Estimates, from a fitted model

For each compound: ML-estimated energy gap [eV]; ML-estimated Debye temperature Θ_D [kelvin]
KRbSe, 2.47 166
BaSrMn2TeF6, 3.89 268
Gd2NiPdO6, 1.64 396
Rb3PrBr6, 4.99 126
Ba2Nb2O7, 3.80 372
Sr2GeS4, 3.11 255
Ce0.96Sm0.04ErS3, 1.34 282
Sr3Sc2SO5, 4.42 403
CaCdO6Se2, 4.87 312
SnS1.91Se0.09 [P-3m1], 2.08 226
ReSiO, 0.92 440
Si0.97Cd0.03P, 1.76 373
Sr3ZrSn2O9 [P-3m1], 4.56 509
BaGeSe3, 1.96 183
In2GePbSe6, 1.64 173
Sr2CdSO6, 4.84 361
CH6BF4N1.2O1.8, 6.65 302
K0.75Na0.25HoS2, 3.83 292
Ni2.99Cu0.01B7BrO13, 3.94 758
Cd3S2Cl2, 2.91 196
GaN0.74P0.26, 2.31 556
PrIn2Sb4Te8Br5, 1.05 152
Li2MgGe, 0.88 463
Tm1.8Ho0.2O3, 5.49 393
Cu0.59Ga0.552Al0.023Sn0.42S2, 1.62 297
LiAl0.88In0.12Te2, 2.60 199
Cs0.9Rb0.1Bi3Se5, 0.46 147
Ge0.12S0.2Pb0.88Se0.8, 0.35 170
Sr2MoO5, 3.51 367
Co(BiSe2)2 [C2/m], 0.34 161
Ga0.68In0.32As0.38Sb0.62, 0.53 259
CeTl2P1.8Mn0.2S7, 2.21 195